ML-r²SCAN+SOC gives monoclinic AuGaTe2 [Cc, #9] a spin-splitting parameter α of the valence band of 0.513 eV Å. ML-r²SCAN predicts that rhombohedral LaHf2Al2Co [R3, #146] has an imaginary part of the dielectric function at 633 nm of 22. ML-r²SCAN gives Mg6Al2Ga [P-62m] a ρ_0λ product of 13 ×10⁻¹⁶ Ω m². ML-r²SCAN gives cubic NiPSe [P213, #198] a current spin polarisation P of 12 %. ML-HSE06 predicts that Ba3PaCr2Sn3O16 [P-1] has a sub-bandgap reflectance of 0.13. ML-r²SCAN+rVV10 predicts that a-Ti0.58Zr0.36Al0.06O1.97 (remark: a learned potential made the glass) has an average bond length d_avg of 2.02 angstrom. ML-r²SCAN+rVV10 with HSE06 band edges gives Bi on S's site in Ga2S7 [P21/c] (in the growth that favours it most) (remark: further charges may be stable) a defect formation energy ΔH_D,q (q = -1, E_F = E_V) of 3.5 eV. ML-r²SCAN predicts that tetragonal LaNiRhSnSb [P4/nmm, #129] has a bulk modulus of 112 GPa.